Estimates from a network trained on simulations:

ML-r2SCAN+rVV10 with HSE06 band edges predicts that Pm-3m HfRu(110)/Pm-3m Sr3BiN(110) (remark: this method failed a lab check) has a Schottky barrier to the valence band of 0.22 eV.

ML-r2SCAN+rVV10 with HSE06 band edges predicts that P63/mmc La(0001)/C2/m As2Te3(100) (remark: this method failed a lab check) has a Schottky barrier to the valence band of 0.54 eV.

ML-r2SCAN+rVV10 with HSE06 band edges gives P4/mmm MnAl(001)/I4/mmm Ca2TiO4(001) (remark: this method failed a lab check) a Schottky barrier to the valence band of 3.57 eV.

ML-r2SCAN+rVV10 with HSE06 band edges predicts that Im-3m Mo(100)/R-3m Ca2PI(10-11) (remark: this method failed a lab check) has a Schottky barrier to the valence band of 1.78 eV.

ML-r2SCAN+rVV10 with HSE06 band edges gives I4/mcm TiSb2(112)/C2/c Lu2SiO5(10-1) (remark: this method failed a lab check) a Schottky barrier to the valence band of 4.36 eV.

ML-r2SCAN+rVV10 with HSE06 band edges gives Fm-3m Au(111)/Cmcm AgCuS(001) (remark: this method failed a lab check) a Schottky barrier to the valence band of 0.26 eV.

ML-r2SCAN+rVV10 with HSE06 band edges predicts that P42/mnm IrO2(100) on Fm-3m RbH(100) (remark: this method failed a lab check) has a Schottky barrier to the valence band of 1.00 eV.

ML-r2SCAN+rVV10 with HSE06 band edges predicts that P63/mmc Pt2B(10-10)/Pca21 PtGeSe(010) (remark: this method failed a lab check) has a Schottky barrier to the valence band of 0.61 eV.

ML-r2SCAN+rVV10 with HSE06 band edges gives Pm-3m CoGa(110) on Pna21 ZnGeN2(010) (remark: this method failed a lab check) a Schottky barrier to the valence band of 2.12 eV.

ML-r2SCAN+rVV10 with HSE06 band edges gives Fm-3m HoTe(100)/Pnma CaH2(001) (remark: this method failed a lab check; 4f levels left out) a Schottky barrier to the valence band of 3.15 eV.

ML-r2SCAN+rVV10 with HSE06 band edges gives Pm-3m TmTl(110)/P63mc GaN(10-10) (remark: this method failed a lab check; 4f levels left out) a Schottky barrier to the valence band of 2.18 eV.

ML-r2SCAN+rVV10 with HSE06 band edges gives Im-3m Mo(110) on Fm-3m MgO(100) (remark: this method failed a lab check) a Schottky barrier to the valence band of 3.69 eV.